A fitted model's guesses for known or invented materials:

[ML-B3LYP] ordered Ga0.75Sc0.25N (space group Cm) (remark: without LO-TO splitting): top optical phonon = 705 cm⁻¹
[ML-r2SCAN+U] Ti8MnNi2Pb2O24 (space group P21/c) (remark: without LO-TO splitting): top optical phonon = 812 cm⁻¹
[ML-r²SCAN] Bi2O(TeO4)2 (space group P41212) (remark: without LO-TO splitting): top optical phonon = 826 cm⁻¹
[ML-r²SCAN] Mg4TiGe3O12 (space group R3m) (remark: without LO-TO splitting): top optical phonon = 812 cm⁻¹
[ML-r²SCAN] BaSnF6 (space group Cmme) (remark: without LO-TO splitting): top optical phonon = 594 cm⁻¹
[ML-r²SCAN] AlSP (space group P3m1) (remark: without LO-TO splitting): top optical phonon = 494 cm⁻¹
[ML-r²SCAN] MgCdS2 (space group C2/m) (remark: without LO-TO splitting): top optical phonon = 333 cm⁻¹
[ML-r2SCAN+U] BaVOF3 (space group P21/m) (remark: without LO-TO splitting): top optical phonon = 684 cm⁻¹
[ML-r²SCAN] Bi2NiS5 (space group P21) (remark: without LO-TO splitting): top optical phonon = 420 cm⁻¹
[ML-r2SCAN+rVV10] Cu2HgSnTe3Se (space group Cm) (remark: without LO-TO splitting): top optical phonon = 209 cm⁻¹
[ML-r2SCAN+rVV10] Hg2Cd2ZnSe5 (space group I-4m2) (remark: without LO-TO splitting): top optical phonon = 215 cm⁻¹
[ML-r2SCAN+rVV10] ZnAl2Te4 (space group I-4) (remark: without LO-TO splitting): top optical phonon = 328 cm⁻¹
[ML-r²SCAN] Mg2Te3O8 (space group C2/c) (remark: without LO-TO splitting): top optical phonon = 780 cm⁻¹
[ML-r²SCAN] SrNdGaO4 (space group Pna21) (remark: without LO-TO splitting): top optical phonon = 716 cm⁻¹
[ML-r2SCAN+rVV10] AgGaThS3 (space group Cmcm) (remark: without LO-TO splitting): top optical phonon = 325 cm⁻¹
[ML-r²SCAN] Ca3MgTi4Hg2O14 (space group C2/c) (remark: without LO-TO splitting): top optical phonon = 778 cm⁻¹
[ML-r2SCANh] BeThSiO5 (space group P2/c) (remark: without LO-TO splitting): top optical phonon = 1030 cm⁻¹
[ML-r2SCANh] RaBa3Ti4O12 (space group P4/mmm) (remark: without LO-TO splitting): top optical phonon = 744 cm⁻¹
[ML-r²SCAN] YAs2P3 (space group P21/m) (remark: without LO-TO splitting): top optical phonon = 455 cm⁻¹
[ML-r²SCAN] Ca12ZnSn3O19 (space group P321) (remark: without LO-TO splitting): top optical phonon = 626 cm⁻¹
[ML-r²SCAN] ordered Mg0.75Zn0.25O (space group Pmmm) (remark: without LO-TO splitting): top optical phonon = 583 cm⁻¹
[ML-r2SCAN+U] BaNb7V8MoPO36 (space group P-1) (remark: without LO-TO splitting): top optical phonon = 930 cm⁻¹
[ML-r²SCAN] Ca3AlN3 (space group Cmcm) (remark: without LO-TO splitting): top optical phonon = 752 cm⁻¹
[ML-r²SCAN] ordered AlAs0.5P0.5 (space group P-4m2) (remark: without LO-TO splitting): top optical phonon = 433 cm⁻¹